# Machine-learning estimates for possibly hypothetical materials (not calculations)

compound & space group & system & functional & result \\
\hline
CuGe & P6/mmm & (0001) surface & ML-r2SCAN & DFT-r2SCAN NH$_{3}$ adsorption energy -0.59 eV \\
Nb2GaNiPd & C2/m & (101) surface & an ML model of the study of adsorption in HSE06 (starting from r²SCAN's structures) & oxygen adsorption energy calculated with the HSE06 hybrid functional -1.92 eV \\